| Formula | Symmetry | Method | Plasma frequency [eV] |
|---|---|---|---|
| MgFe4Sn6 | #121 | ML-r²SCAN | 1.80 |
| TlRuFeIn2 | #119 | ML-r²SCAN | 3.15 |
| Ti3W2Zn2 | #65 | ML-r²SCAN | 3.80 |
| Tm5Ga2P | #140 | ML-r²SCAN | 2.09 |